## orthorhombic Rb3In2As3Pb3S17 [#62], (100) surface plane
ML-r2SCAN+rVV10 results
surface formation energy: 0.32 J/m²